Surrogate-model predictions

- β-SiC, Se on C's site next to Sn on C's site: surrogate HSE06 binding energy of the pair in charge state +3 -0.81 eV
- monoclinic HfO2 (P21/c), single Al atom replacing Hf paired with an extra Cr atom between lattice sites at nearest-neighbour distance: ML-estimated HSE06 (remark: shallow levels aren't counted) transition level for +1/0 relative to the VBM 3.21 eV
- monoclinic ZrO2 (P21/c), Ti on Zr's site next to interstitial vanadium (V, which isn't a vacancy): estimated HSE06 (remark: shallow levels aren't counted) (+/0) charge transition level above the VBM 3.5 eV
- α-Al2O3 (R-3c), C_Al substitutional defect paired with substitutional Be on the Al site at nearest-neighbour distance: ML-predicted HSE06 binding energy of the -5 complex -0.29 eV
- bulk hexagonal BN, complex of O at a N site and Zr replacing a B atom: ML-predicted HSE06 binding energy for E_F pinned at the valence band's top -0.19 eV
- Si-I, Ag_Si-Ni_i complex: surrogate HSE06 energy lowering upon pairing, Ag_Si(0) + Ni_i(0) → Ag_Si–Ni_i(0) 0.8 eV
- quartz-type GeO2, nearest-neighbour configuration of a single Na interstitial and As substituting for Ge: estimated HSE06 (remark: shallow levels aren't counted) location of ε(+2/0) above the valence band edge 3.25 eV
- quartz (SiO2) (P3221), complex of the Ga_O substitutional defect and one Ca atom in place of a host Si atom at nearest-neighbour separation: ML-HSE06 (remark: shallow levels aren't counted) location of ε(+3/+2) above the valence band edge 1.6 eV